Estimated by a model fitted to DFT

We ran ML-r2SCAN+rVV10 on a Mo3Ga(100) [Pm-3n]/Cr(100) [Im-3m] stack and found that its ideal work of separation is 4.08 J/m2.
When a NbPd3(112) [I4/mmm]/YGa2(0001) [P6/mmm] stack is calculated with ML-r2SCAN+rVV10, the ideal work of separation is 3.1 J/m2.
When Ca(001)/B-terminated TaB2(0001) is calculated with ML-r2SCAN+rVV10 (remark: this method has passed no lab check, and failed one on pairs that react), the ideal work of separation is 2.93 J/m2.
When a Sb(0001) [R-3m]/Y3Ge4(001) [Cmcm] stack is calculated with ML-r2SCAN+rVV10, the ideal work of separation is 0.91 J/m2.
We ran ML-r2SCAN+rVV10 on a Fe(100) [Im-3m]/SrAg5(11-21) [P6/mmm] stack and found that its ideal work of separation is 2.11 J/m2.
When P6/mmm ZrB2(11-20) on Pnnm CrB4(101) is calculated with ML-r2SCAN+rVV10, the ideal work of separation is 4.26 J/m2.
When a Mo5Si3(101) [I4/mcm]/Nb5N6(10-12) [P63/mcm] stack is calculated with ML-r2SCAN+rVV10, the ideal work of separation is 3.27 J/m2.
We ran ML-r2SCAN+rVV10 on a LaB6(111) [Pm-3m]/CoCr2O4(111) [Fd-3m] stack (remark: this method failed a lab check: work of separation) and found that its ideal work of separation is 1.49 J/m2.